Estimated by a model fitted to DFT

ML-estimated HSE06 predicts that interstitial Ga next to interstitial Na in beta-Ga2O3 (space group C2/m) (remark: shallow levels aren't counted) has a ε(+4/+2) referenced to the valence band edge of 3.22 eV.
estimated HSE06 gives a complex of a V_O vacancy and a Na atom at an interstitial site in monoclinic ZrO2 (space group P21/c) an energy lowering upon pairing, v_O(-1) + Na_i(+1) → v_O–Na_i(0) of 0.98 eV.